## Tl(0001) on LiCl(001) (rock salt structure)
ML-r2SCAN+rVV10 with HSE06 band edges results
E_c − E_F at the interface: 3.33 eV

## amorphous Mg2Nb2Se7/4H-SiC gate stack
ML-r2SCAN with hybrid band edges results
remark: a learned potential made the glass; this method failed a lab check
electron tunneling barrier: 0.10 eV

## Ba2SiO4 (I4/mmm), at 300 K
ML-DFT (r2SCAN) results
κ_lat without phonon-isotope scattering: 6.8 W m-1 K-1

## Sc5In2Ge3Au7 (Cmm2)
ML-DFT (r2SCAN) results
remark: without LO-TO splitting
highest-frequency Γ mode without LO–TO splitting: 237 1/cm